ML-r²SCAN+rVV10 predicts that glassy 73.4SiO₂–15.8K₂O–6.3P₂O₅–4.4B₂O₃ (mol%) (remark: a learned potential made the glass) has a formation energy of -2.8 eV/atom.